1. C4H22Cl3NdO10 (P-1): ML-r²SCAN+rVV10 effective mass (holes) 12.1 mₑ
2. GaF3(01-12) (R-3c), from the bulk band edges: ML-HSE06 hybrid DFT valence band maximum below the vacuum level 12.06 eV
3. tetragonal germanium dioxide (100) covered by La2Pd2O5(111): ML-r²SCAN+rVV10 (remark: this method failed a lab check) ideal work of separation (W_sep) 1.25 J m⁻²
4. Ba8Sr2HfO15 (I-4m2): ML-r²SCAN, quasi-harmonic to first order direction-averaged linear expansion coefficient αL(300 K) computed with the r2SCAN functional 14.9 ppm/K